Calculated results with some random noise added

approximate HSE predicts that migration of the molybdenum interstitial in Ga2O3 (C2/m, No. 12) (β-phase, net charge +4, unpaired electrons: 2) (remark: r2SCAN's barrier changed by +0.31 eV from the smaller supercell to the larger, so it may not be converged in the cell's size; In r2SCAN a form with the displaced host atom further from the guest, or the host further rearranged, lies up to 0.3 eV below the lowest compact form) has a ΔE_m ([0 0 1] direction) of 1.38 eV.
approximate r²SCAN gives migration of the lanthanum interstitial in SiC (F-43m, No. 216) (3C, triply positive) a 3D migration energy barrier E_m of 3.22 eV.
approximate r²SCAN predicts that migration of the nickel interstitial in YOF (R-3m, No. 166) (rhombohedral, doubly positive, unpaired electrons: 2) (remark: In r2SCAN the search met a form with two or more host atoms on other elements' sites, 2.5 eV under the path's top) has an E_m in the (0 0 1) plane of 2.6 eV.
approximate r²SCAN gives V_{B}-mediated Ga_{B} diffusion in BN (F-43m, No. 216) (zinc-blende, triply negative) a 3D migration energy barrier E_m of 2.97 eV.